crystal; space group; case; functional; remark; result
AgInSe2; I-42d; vacancy on the Se sublattice (VSe); ML-r²SCAN with HSE06 band edges; further charges may be stable; trap level Et − Ev (0/-) 1.05 eV
Ca2AlI7; P4; -; ML-HSE06; -; optical dielectric constant 3.55
HfTaLuO6; P42nm; -; ML-r²SCAN+U and HSE06; -; εs 23.8
Ca2ScNi2Pt4Pb3; I4/mmm; (101) surface; ML-r2SCAN; -; vacuum work function 3.68 eV